# Predictions of a model fitted to DFT for materials that may not exist

We ran ML-r2SCAN+rVV10 with HSE06 band edges on ML gallium telluride supported on ruthenium dioxide (110) (remark: this method failed a lab check) and found that its n-type SBH is 1.40 eV. When a La-on-Cu antisite (La_Cu) in La3CuGeS7 (No. 64) (in the growth regime where the defect forms most readily) is calculated with ML-r2SCAN with HSE06 band edges (remark: further charges may be stable), the midgap formation energy is 2.58 eV.